Surrogate-model predictions

Im-3m Ir3Ge7(100) on Im-3m Ta(110) by surrogate r2SCAN+rVV10 → ideal work of separation (W_sep) 3.73 J m⁻²
Ti₃InN (111)/MgCu₂ (111) interface by surrogate r2SCAN+rVV10 → ideal work of separation (W_sep) 3.56 J m⁻²
Mo (110)/LaN (100) interface by surrogate r2SCAN+rVV10 (remark: this method failed a lab check: work of separation) → ideal work of separation (W_sep) 2.4 J m⁻²
CrSb (101̄0)/Nb₅Se₄ (110) interface by surrogate r2SCAN+rVV10 → ideal work of separation (W_sep) 0.88 J m⁻²
Al(001) on Ca-ended CaTiO3(010) (orthorhombic perovskite structure) by surrogate r2SCAN+rVV10 (remark: this method failed a lab check: a work of adhesion's change between two substrates) → separation work 1.07 J m⁻²
WO₃ (001)/Ca₃V₂O₈ (100) interface by surrogate r2SCAN+rVV10 → ideal work of separation (W_sep) 0.63 J m⁻²
I4/mcm Zr2Si(001) on Pm-3m LiTl(100) by surrogate r2SCAN+rVV10 → ideal work of separation (W_sep) 2.47 J m⁻²
ZrMo₂ (100)/NiGe (001) interface by surrogate r2SCAN+rVV10 → ideal work of separation (W_sep) 4.45 J m⁻²
Ta₃B₂ (100)/tetragonal YSi₂ (001) interface by surrogate r2SCAN+rVV10 → ideal work of separation (W_sep) 3.54 J m⁻²
HfB₁₂ (100)/body-centered cubic W (100) interface by surrogate r2SCAN+rVV10 → ideal work of separation (W_sep) 5.98 J m⁻²
TiSi₂ (021) (Cmcm)/TaAs (103) interface by surrogate r2SCAN+rVV10 → ideal work of separation (W_sep) 2.85 J m⁻²
CaAg (010)/Y₂BiO₂ (101) interface by surrogate r2SCAN+rVV10 → ideal work of separation (W_sep) 1.4 J m⁻²
Fm-3m Cs2SnCl6(110) on Cmcm Gd3NbO7(100) by surrogate r2SCAN+rVV10 → ideal work of separation (W_sep) 0.75 J m⁻²
I4/mmm Gd2BiO2(001) on Ibam SiS2(110) by surrogate r2SCAN+rVV10 (remark: this method failed a lab check: work of separation) → ideal work of separation (W_sep) 1.19 J m⁻²
Fm-3m Ni(111) on Pm-3m VTc(110) by surrogate r2SCAN+rVV10 → ideal work of separation (W_sep) 5.36 J m⁻²
I41/a CaZnF4(001) on I-42d CaGeN2(110) by surrogate r2SCAN+rVV10 → ideal work of separation (W_sep) 2.06 J m⁻²
TaB₂ (101̄1)/Ag (111) interface by surrogate r2SCAN+rVV10 → ideal work of separation (W_sep) 2.04 J m⁻²
CoGa (110)/NaBr (110) interface by surrogate r2SCAN+rVV10 (remark: this method failed a lab check: work of separation) → ideal work of separation (W_sep) 0.63 J m⁻²
Cmce CoGe2(201) on P63/mmc AuSn(0001) by surrogate r2SCAN+rVV10 → ideal work of separation (W_sep) 1.94 J m⁻²
Mo₅Si₃ (100)/Ta (110) interface by surrogate r2SCAN+rVV10 → ideal work of separation (W_sep) 5.09 J m⁻²
YPd₃ (111)/TaIr₃ (111) interface by surrogate r2SCAN+rVV10 → ideal work of separation (W_sep) 4.57 J m⁻²
PtIn₂ (111)/Pt₂B (0001) interface by surrogate r2SCAN+rVV10 → ideal work of separation (W_sep) 2.63 J m⁻²
Fd-3m NdMg2(111) on P-31c Ti6O(0001) by surrogate r2SCAN+rVV10 → ideal work of separation (W_sep) 2.81 J m⁻²
TeO₂ (110)/hexagonal ZnS (0001)A [4H polytype] interface by surrogate r2SCAN+rVV10 → ideal work of separation (W_sep) 1.02 J m⁻²
NbGa₃ (101)/FeP₂ (010) interface by surrogate r2SCAN+rVV10 (remark: this method failed a lab check: work of separation) → ideal work of separation (W_sep) 3.21 J m⁻²
R-3m Bi(0001) on Im-3m V(100) by surrogate r2SCAN+rVV10 → ideal work of separation (W_sep) 1.93 J m⁻²
P63/mmc Zr2InN(0001) on P21/m ZrSe3(001) by surrogate r2SCAN+rVV10 (remark: this method failed a lab check: work of separation) → ideal work of separation (W_sep) 2.86 J m⁻²
Tl (101̄0)/AgI (110) interface by surrogate r2SCAN+rVV10 (remark: this method failed a lab check: work of separation) → ideal work of separation (W_sep) 0.47 J m⁻²
ThGe (100)/Cu₂CdSnS₄ (001) interface by surrogate r2SCAN+rVV10 (remark: this method failed a lab check: work of separation) → ideal work of separation (W_sep) 1.21 J m⁻²
Pm-3m NdZn(111) on P63/mmc Ho(0001) by surrogate r2SCAN+rVV10 → ideal work of separation (W_sep) 2.46 J m⁻²
ThTe (110)/CuScO₂ (101̄0) interface by surrogate r2SCAN+rVV10 (remark: this method failed a lab check: work of separation) → ideal work of separation (W_sep) 1.39 J m⁻²
I4/mmm Pt2Si(101) on P63/mmc Be(10-11) by surrogate r2SCAN+rVV10 → ideal work of separation (W_sep) 3.34 J m⁻²